Surrogate-model predictions

ML-estimated hybrid DFT (HSE06) predicts that Be on Hf's site next to Sr on Hf's site in monoclinic HfO2 (space group P21/c) (remark: shallow levels aren't counted) has a (-/2-) charge transition level above the VBM of 1.36 eV.